Surrogate-model predictions

{"compound": "monoclinic Ga2O3", "system": "(As_Ga–Ta_Ga) defect complex", "method": "estimated HSE06", "remark": "shallow levels aren't counted", "(4+/2+) charge transition level above the VBM [eV]": 2.09}
{"compound": "zinc-blende ZnS", "space_group": "F-43m, #216", "system": "(Ag_Zn–Ge_Zn) defect complex", "method": "estimated HSE06", "remark": "shallow levels aren't counted", "(+/-) charge transition level above the VBM [eV]": 2.13}
{"compound": "2H-WSe2", "space_group": "P63/mmc, #194", "system": "(N_Se–Sn_W) defect complex", "method": "ML-predicted HSE06", "remark": "shallow levels aren't counted", "(-/2-) charge transition level above the VBM [eV]": 0.94}
{"compound": "monoclinic ZrO2", "space_group": "P21/c, #14", "system": "(Al_Zr–Be_Zr) defect complex", "method": "surrogate HSE06", "remark": "shallow levels aren't counted", "acceptor ionization energy (0/-) [eV]": 1.28}
{"compound": "2H-WS2", "space_group": "P63/mmc", "system": "Al on W's site next to C on S's site", "method": "ML-predicted HSE06", "remark": "shallow levels aren't counted", "(2-/3-) charge transition level above the VBM [eV]": 1.03}
{"compound": "θ-Al2O3", "space_group": "C2/m, #12", "system": "(N_O–C_i) defect complex", "method": "surrogate HSE06", "remark": "shallow levels aren't counted", "(-/3-) charge transition level above the VBM [eV]": 5.91}
{"compound": "Si", "system": "(Te_Si–Li_i) defect complex", "method": "estimated HSE06", "remark": "shallow levels aren't counted", "(3+/2+) charge transition level above the VBM [eV]": 0.23}
{"compound": "wurtzite GaN", "space_group": "P63mc", "system": "Zr on Ga's site next to interstitial Ga", "method": "estimated HSE06", "remark": "shallow levels aren't counted", "(2+/+) charge transition level above the VBM [eV]": 2.79}
{"compound": "ordered Hf0.5Zr0.5O2", "space_group": "Pc, #7", "system": "(Fe_Hf–N_O) defect complex, long-range-ordered alloy", "method": "ML-HSE06", "remark": "shallow levels aren't counted", "acceptor ionization energy (0/-) [eV]": 2.29}
{"compound": "3C-SiC", "system": "complex formed by a potassium interstitial and a vanadium interstitial", "method": "ML-HSE06", "remark": "shallow levels aren't counted", "(3+/2+) charge transition level above the VBM [eV]": 0.72}
{"compound": "MgO", "space_group": "Fm-3m", "system": "Al on Mg's site next to interstitial C", "method": "estimated HSE06", "remark": "shallow levels aren't counted", "(+/0) charge transition level above the VBM [eV]": 4.09}
{"compound": "monoclinic HfO2", "space_group": "P21/c, #14", "system": "(B_Hf–La_Hf) defect complex", "method": "ML-HSE06", "remark": "shallow levels aren't counted", "(+/0) charge transition level above the VBM [eV]": 0.55}
{"compound": "α-quartz GeO2", "space_group": "P3121", "system": "In on Ge's site next to interstitial N", "method": "surrogate HSE06", "remark": "shallow levels aren't counted", "(+/0) charge transition level above the VBM [eV]": 2.38}
{"compound": "rutile TiO2", "space_group": "P42/mnm, #136", "system": "(V_O–Cu_i) defect complex", "method": "surrogate HSE06", "remark": "shallow levels aren't counted", "(4+/3+) charge transition level above the VBM [eV]": 1.45}
{"compound": "GaAs", "system": "(N_As–Cu_i) defect complex", "method": "surrogate HSE06", "remark": "shallow levels aren't counted", "(+/-) charge transition level above the VBM [eV]": 1.14}
{"compound": "quartz (SiO2)", "space_group": "P3221, #154", "system": "(Be_Si–Ge_Si) defect complex", "method": "surrogate HSE06", "remark": "shallow levels aren't counted", "acceptor ionization energy (0/-) [eV]": 2.15}
{"compound": "HfSiO4", "space_group": "I41/amd", "system": "Sn on Si's site next to W on Si's site", "method": "estimated HSE06", "remark": "shallow levels aren't counted", "(0/2-) charge transition level above the VBM [eV]": 5.56}
{"compound": "InP", "system": "(Y_In–Cr_i) defect complex", "method": "ML-HSE06", "remark": "shallow levels aren't counted", "(2+/+) charge transition level above the VBM [eV]": 0.45}
{"compound": "ceria (CeO2)", "space_group": "Fm-3m, #225", "system": "(Ti_Ce–N_i) defect complex", "method": "surrogate HSE06", "remark": "shallow levels aren't counted", "(5+/3+) charge transition level above the VBM [eV]": 0.89}
{"compound": "cubic In2O3", "system": "(Si_O–Na_i) defect complex", "method": "estimated HSE06", "remark": "shallow levels aren't counted", "(6+/5+) charge transition level above the VBM [eV]": 0.78}
{"compound": "cubic diamond (C)", "system": "(Hf_C–H_i) defect complex", "method": "ML-HSE06", "remark": "shallow levels aren't counted", "acceptor ionization energy (0/-) [eV]": 3.67}
{"compound": "Ge", "system": "(B_Ge–N_i) defect complex", "method": "ML-predicted HSE06", "remark": "shallow levels aren't counted", "acceptor ionization energy (0/-) [eV]": 0.69}
{"compound": "CdTe", "system": "(La_Cd–Sn_Cd) defect complex", "method": "ML-estimated HSE06", "remark": "shallow levels aren't counted", "(3+/+) charge transition level above the VBM [eV]": 0.61}
{"compound": "cuprite Cu2O", "system": "(Hf_Cu–Y_Cu) defect complex", "method": "estimated HSE06", "remark": "shallow levels aren't counted", "(2+/+) charge transition level above the VBM [eV]": 0.9}
{"compound": "hexagonal La2O3", "system": "(Te_O–O_i) defect complex", "method": "ML-estimated HSE06", "remark": "shallow levels aren't counted", "(6+/4+) charge transition level above the VBM [eV]": 0.7}
{"compound": "β-Si3N4", "space_group": "P63/m", "system": "Zn on Si's site next to a vacancy of N", "method": "surrogate HSE06", "remark": "shallow levels aren't counted", "(2+/+) charge transition level above the VBM [eV]": 0.05}
{"compound": "zinc-blende GaSb", "space_group": "F-43m", "system": "Te on Sb's site next to interstitial Cu", "method": "ML-estimated HSE06", "remark": "shallow levels aren't counted", "(2+/0) charge transition level above the VBM [eV]": 0.62}
{"compound": "CuAu-I ordered In0.5Ga0.5As", "system": "(Hf_Ga–H_i) defect complex, long-range-ordered alloy", "method": "ML-estimated HSE06", "remark": "shallow levels aren't counted", "(2+/0) charge transition level above the VBM [eV]": 0.48}
{"compound": "wurtzite AlN", "space_group": "P63mc", "system": "O on N's site next to interstitial O", "method": "ML-HSE06", "remark": "shallow levels aren't counted", "(+/-) charge transition level above the VBM [eV]": 2.04}
{"compound": "Si2N2O", "space_group": "Cmc21", "system": "La on Si's site next to Lu on Si's site", "method": "estimated HSE06", "remark": "shallow levels aren't counted", "(-/2-) charge transition level above the VBM [eV]": 2.58}
{"compound": "h-BN", "system": "(In_B–Zr_B) defect complex", "method": "ML-estimated HSE06", "remark": "shallow levels aren't counted", "(-/2-) charge transition level above the VBM [eV]": 5.41}
{"compound": "ZnSe", "system": "(Fe_i–H_i) defect complex", "method": "surrogate HSE06", "remark": "shallow levels aren't counted", "(2+/+) charge transition level above the VBM [eV]": 0.72}